Surrogate-model predictions for real and hypothetical materials.

When Sr4Nb2P3N11 (space group Cmce) is calculated with ML-DFT (r2SCAN), the gap to the next-higher conduction band is 0.07 eV.
When MgZn2 (space group P6_3/mmc) is calculated with ML-DFT (r2SCAN) (remark: probably metallic, and in good metals electrons carry most of the heat), the minimum lattice thermal conductivity is 0.94 W/m·K.
We ran ML-DFT (r2SCAN) on Ra2AlNbO6 (space group Fm-3m) and found that its ionic part of the relative permittivity is 24.6.
When PdAs2O4 (space group I-42d) is calculated with ML-DFT (r2SCAN), the ionic part of the relative permittivity is 3.22.